Approximate values from a learned model for real and hypothetical materials (not simulated directly).

Within ML-r2SCAN, MnSn<sub>4</sub>S<sub>8</sub> [F-43m, no. 216] is found to have a compression modulus of 48.9 GPa.

Within ML-r2SCAN, CaTcO<sub>4</sub>F·2H<sub>2</sub>O [Cmcm, no. 63] is found to have a compression modulus of 41.2 GPa.